rhombohedral Mg3MnTe4P2O15 (space group R-3m, No. 166)
functional: ML-DFT (r2SCAN)
predicted minimum direct energy gap: 2.02 eV

orthorhombic MgTlCrS4 (space group Imma, No. 74)
functional: ML-DFT (r2SCAN)
predicted minimum direct energy gap: 1.14 eV

Tl2PaCl2Br4 (space group C2/m)
functional: ML-r²SCAN+rVV10
predicted minimum direct energy gap: 1.04 eV

orthorhombic Tb2TiSe5 (space group Pnma, No. 62)
functional: ML-DFT (r2SCAN)
remark: 4f levels left out
predicted minimum direct energy gap: 0.77 eV

monoclinic YMoO4I (space group C2/m, No. 12)
functional: ML-hybrid DFT (HSE06)
predicted minimum direct energy gap: 2.28 eV

rhombohedral La2GaO4 (space group R3m, No. 160)
functional: ML-DFT (r2SCAN)
predicted minimum direct energy gap: 2.59 eV

tetragonal LaGdO2I2 (space group P4mm, No. 99)
functional: ML-hybrid DFT (HSE06)
predicted minimum direct energy gap: 4.42 eV

orthorhombic BaHBr (space group Cmce, No. 64)
functional: ML-hybrid DFT (HSE06)
predicted minimum direct energy gap: 4.31 eV

orthorhombic SrB2Te6 (space group Cmc2_1, No. 36)
functional: ML-r²SCAN+rVV10
predicted minimum direct energy gap: 1.20 eV

orthorhombic FrAgPuSe3 (space group Cmcm, No. 63)
functional: ML-hybrid DFT (HSE06)
predicted minimum direct energy gap: 1.02 eV

orthorhombic C12H17ClN3O6 (space group Fdd2, No. 43)
functional: ML-hybrid DFT (HSE06)
predicted minimum direct energy gap: 2.74 eV

monoclinic Rb4LuF10 (space group C2/m, No. 12)
functional: ML-hybrid DFT (HSE06)
predicted minimum direct energy gap: 3.04 eV

C24H16Ir4N30 (space group P-1)
functional: ML-r²SCAN+rVV10
predicted minimum direct energy gap: 0.58 eV

orthorhombic LiSn2I5 (space group Fdd2, No. 43)
functional: ML-hybrid DFT (HSE06)
predicted minimum direct energy gap: 2.33 eV

monoclinic Mn4In4Se5S5 (space group Cm, No. 8)
functional: ML-r²SCAN+rVV10
predicted minimum direct energy gap: 0.59 eV

orthorhombic FrLi2I3 (space group Ibam, No. 72)
functional: ML-HSE06+D3
predicted minimum direct energy gap: 4.99 eV